* Na2Co2B12O21 (space group C2/c): ML-HSE06 ion-clamped dielectric constant 2.53
* SiCN:H glass (21 at.% Si, 11 at.% C, 16 at.% N and 52 at.% H, 2.166 g/cm3): ML-r²SCAN (remark: a learned potential made the glass) static dielectric constant ε<sub>0</sub> 5.98
* rhombohedral ZnNi<sub>7</sub>Sn<sub>8</sub>B<sub>16</sub>O<sub>48</sub> (space group R-3): ML-r2SCAN+U shear elastic modulus 89 GPa
* monoclinic ZnNb<sub>3</sub>Ti<sub>6</sub> (space group P2<sub>1</sub>/m): ML-r²SCAN shear elastic modulus 36.9 GPa